This document contains no calculations or measurements, only machine-learned estimates of what each named method would give. Some random noise has been added.

[ML-predicted r2SCAN] The relaxed work of separation (impurity left on the energetically preferred surface) for the interface between Pd(001) and wurtzite-type ZnO(10-10) containing F impurities at 3.6e14 cm⁻² (remark: not checked against measurements) is 1.2 J/m².
The table lists the ML-predicted HSE06 pairwise binding energy for an interstitial Ta atom in the first coordination shell of one Al atom in an interstitial position in silicon (remark: all defects neutral) as 0.6 eV.
ML-predicted r2SCAN puts the minimum segregation energy (interface minus semiconductor interior, at the most favourable site) for the Zn/SiGe(110) heterointerface hosting S substituting for Si (remark: an idealized interface) at -2.5 eV.
Note that the ML-predicted HSE06 defect binding energy (pair and separate parts all uncharged, positive means bound) for one Br atom in place of a host C atom and substitutional O on the C site on neighbouring sites in SiC (P63mc) is 0.8 eV.
